Surrogate-model predictions

- Pm-3n Nb3Sn(111) on Im-3m W(110): estimated r²SCAN+rVV10 work of separation 4.28 J m⁻²
- film of Pm-3m HfRu (111) on Fm-3m ZrO2 (111): estimated r²SCAN+rVV10 (remark: this method failed a lab check: work of separation) work of separation 2.12 J m⁻²
- Cmce Ga(111) on I41/amd Sn(101): estimated r²SCAN+rVV10 work of separation 1.24 J m⁻²
- film of Fm-3m HfC (100) on I4/mmm Ba2ZnN2 (001): estimated r²SCAN+rVV10 (remark: this method failed a lab check: work of separation) work of separation 0.86 J m⁻²
- film of R-3m LiRhO2 (10-14) on R-3m KDyS2 (10-14): estimated r²SCAN+rVV10 work of separation 1.14 J m⁻²
- film of I-42m V3S (110) on I4/mmm Pt2Si (112): estimated r²SCAN+rVV10 work of separation 2.96 J m⁻²
- I41/amd ScPO4(110) on Pnma LaBO3(011): estimated r²SCAN+rVV10 work of separation 0.57 J m⁻²
- film of I4/mcm W2B (101) on P21/c LaTaO4 (001): estimated r²SCAN+rVV10 (remark: this method failed a lab check: work of separation) work of separation 2.09 J m⁻²